Estimates for ideal, clean interfaces

According to estimated r²SCAN+rVV10, the monoclinic magnesium tungstate (110)/NaCl-type terbium nitride (100) interface has an interface separation energy of 1.26 J m-2. According to estimated r²SCAN+rVV10, the monoclinic PbTi3O7 (001)/hexagonal silicon nitride (0001) interface has an interface separation energy of 2.45 J m-2. According to estimated r²SCAN+rVV10, the CsCl-type YAg (111)/rhombohedral antimony (0001) interface has an interface separation energy of 2.01 J m-2. According to estimated r²SCAN+rVV10, the orthorhombic dicalcium silicide (001)/rhombohedral alumina (01-12) interface has an interface separation energy of 1.14 J m-2.